ML-r2SCAN with HSE06's shift predicts that melt-quenched amorphous Al₀.₄₅Si₀.₂₅Y₀.₂₅B₀.₀₅O₀.₈₉₉N₀.₄₈₄ (remark: a learned potential made the glass; this method failed a lab check) has a predicted Tauc band gap of 4.7 eV.

ML-r2SCAN+rVV10 with HSE06 band edges gives a lanthanum(111) coating on rutile-type magnesium fluoride (100) a Schottky barrier height for electrons of 1.7 eV.

ML-r2SCAN gives Be₂Ag₂GeO₅ in P-1 a predicted band-gap energy of 1.2 eV.

ML-r2SCAN gives PtPd₃Mg₄Sr₈ in Pnn2 a modulus of rigidity (G) of 13 GPa.